Values estimated by a neural network for known or invented materials.

| crystal | symmetry | case | method | remark | result |
|---|---|---|---|---|---|
| CaAlO(BO3) | R32 | - | ML-DFT (r2SCAN) | - | static k value 6.5 |
| LaRu4Ge2 | Pnma | (001) slab | ML-DFT (r2SCAN) | - | work function φ 3.6 eV |
| BaSr7Cu6Sb3As3O5 | P-1 | 300 K | ML-r2SCAN+rVV10 | - | isotopically pure lattice thermal conductivity 1.9 W/(m·K) |
| cubic ScAl3(111)/hexagonal AlN(0001)A interface, lattice match 2 | - | - | ML-r2SCAN+rVV10 with HSE06 band edges | this method failed a lab check | n-SBH 2.6 eV |
| K2MnF6 | P63mc | - | ML-r2SCAN+U | - | modulus of rigidity 15 GPa |
| Cu2ScAlO4 | P312 | - | ML-DFT (r2SCAN) | - | predicted electronic band gap 2.3 eV |
| magnesium nitride chloride | R-3m | - | ML-r2SCAN+rVV10 | - | κ_L (avg., isotopically pure, 300 K, r2SCAN-BTE) 11 W/(m·K) |
| Be3AlCrVO8 | P21/m | - | ML-r2SCAN+U | - | modulus of rigidity 131 GPa |
| C10H8HgI2N2S2 | C2/c | - | ML-r2SCAN+rVV10 | - | effective mass of holes 4 mₑ |
| Fm-3m Al(100) on Aea2 Si2CN4(100) | - | - | ML-r2SCAN+rVV10 with HSE06 band edges | this method failed a lab check | n-SBH 2.8 eV |
| Au2Hf2O5 | P2/m | - | ML-DFT (r2SCAN) | - | incompressibility 140 GPa |
| LiCa2Mg2AlN4 | Pbca | - | ML-DFT (r2SCAN) | without LO-TO splitting | ω_max(Γ) 746 cm^-1 |